Q: What does ML-DFT-r2SCAN give for orthorhombic Au10Mg3Y4 [Cmce]?
A: The unscreened Drude plasma energy is 3.42 eV.

Task: estimate the ML-DFT-r2SCAN result for Th2RuN2 [I4/mmm].
Answer: transverse acoustic velocity 2.43 km/s

Q: What does ML-DFT-r2SCAN give for orthorhombic La4MgZn3 [Pmm2]?
A: The elastic constant C66 is 29.2 GPa.

Task: estimate the ML-r²SCAN+rVV10 and r²SCAN result for hexagonal BrHg3InSe4 [P6_3mc].
Answer: effective d33 along the optimum direction 8.0 pC/N

Task: estimate the ML-DFT-r2SCAN result for KCuHfSe2S [Cmcm].
Answer: atomic volume 23.0 Å³ per atom

Task: estimate the ML-r²SCAN+rVV10 result for Bi2SiO5(100) [Cmc2_1] on PbSe(110) [Fm-3m], lattice match 2.
Answer: shortest interatomic distance across the interface 2.41 Å

Task: estimate the ML-DFT-HSE06 result for rhombohedral LiScTe2 [R-3m].
Answer: R (below Eg) 0.237

Q: What does ML-DFT-r2SCAN give for trigonal Ge2LaMgSi2 [P-3m1]?
A: The reflectance at a wavelength of 633 nm is 54.9 %.

Task: estimate the ML-DFT-r2SCAN result for Sn2Pd3Au17 [Immm].
Answer: lowest plasma frequency ωp 4.87 eV

Task: estimate the ML-DFT-r2SCAN result for Pb5TeO8 [P21/c].
Answer: phonon free energy at 298 K -3 meV atom⁻¹

Q: What does ML-r²SCAN shifted to the HSE06 gap give for orthorhombic Ba4CrN4 [Pnma]?
A: The birefringence at a wavelength of 589 nm is 0.31.

Q: What does ML-DFT-r2SCAN give for monoclinic NbO8P2Rb [P2_1/c]?
A: The absolute infrared intensity of the most intense band is 2277 km/mol.